Q: What does ML-r2SCAN give for Hg3NaO6V in R-3c (remark: without LO-TO splitting)?
A: The ω_max(Γ) is 775 cm-1.